Estimates, from a fitted model

Columns: ML-estimated band gap energy [electronvolts]; ML-estimated Debye characteristic temperature [K]
RbInTe2 is 1.88 140
Sn$_{0.08}$SbTe$_{0.92}$I is 1.09 140
Bi$_3$Se$_4$Cl$_5$O$_{10}$ (C2/m, monoclinic) is 3.45 200
PrAlTe3 is 1.09 190
Al$_2$Se$_{0.13}$Te$_{2.87}$ is 1.96 200
Sr$_{0.0784}$Cu$_{1.8816}$O is 2.35 210
Sn$_2$Ta$_3$S$_{10}$ is 1.02 230
CsSn$_{0.05}$Ge$_{0.95}$Br$_3$ (R3m, rhombohedral) is 2.38 140
Sr$_2$YAg$_{2.4}$Cu$_{0.6}$O$_7$ is 1.04 370
Ni$_2$Eu$_{0.7}$Mg$_{0.3}$Si$_2$O$_7$ is 3.07 550
PtPb$_2$O$_2$Br$_2$ (I4/mmm, tetragonal) is 1.78 150
Cd$_{5.7}$Mn$_{0.3}$P$_7$ is 1.10 260
CsPbBr2.67Cl0.33 is 2.40 120
HgGeI is 1.59 130
SrPdW$_{0.8}$Mo$_{0.2}$O$_6$ is 1.77 330
Cd$_2$B$_2$S$_3$O$_4$ is 3.50 300